According to ML-DFT-r2SCAN, Cr3IrPt20V8 (#194) has a Pugh's ratio B/G of 2.18.